Surrogate-model predictions

{"compound": "C15 MgCu2 (110) on rhombohedral CuAlO2 (01-12)", "method": "surrogate r²SCAN+rVV10", "remark": "this method failed a lab check: work of separation", "ideal work of separation [J m⁻²]": 1.2}
{"compound": "hexagonal Hf5Si3 (10-11) on cubic ScPt3 (110)", "method": "surrogate r²SCAN+rVV10", "ideal work of separation [J m⁻²]": 5}
{"compound": "aluminium diboride-structured ScB2 (10−11)–NiAl (110) interface", "method": "surrogate r²SCAN+rVV10", "remark": "this method has passed no lab check, and failed one on pairs that react", "ideal work of separation [J m⁻²]": 3.06}
{"compound": "tetragonal Zr5Te4 (110) on rhombohedral NaLuS2 (10-14)", "method": "surrogate r²SCAN+rVV10", "remark": "this method failed a lab check: work of separation", "ideal work of separation [J m⁻²]": 0.82}
{"compound": "hexagonal Ti3Se4 (10-10) on cubic CsCl (110)", "method": "surrogate r²SCAN+rVV10", "remark": "this method failed a lab check: work of separation", "ideal work of separation [J m⁻²]": 0.65}
{"compound": "body-centered tetragonal In (001) on C15 YRh2 (100)", "method": "surrogate r²SCAN+rVV10", "ideal work of separation [J m⁻²]": 2.67}
{"compound": "Sr(001) on BeAl2O4(100) (olivine structure)", "method": "surrogate r²SCAN+rVV10", "remark": "this method failed a lab check: a work of adhesion's change between two substrates", "ideal work of separation [J m⁻²]": 2.1}
{"compound": "Pm-3m ScPt3(100) on R-3m NaHoS2(0001)", "method": "surrogate r²SCAN+rVV10", "remark": "this method failed a lab check: work of separation", "ideal work of separation [J m⁻²]": 0.97}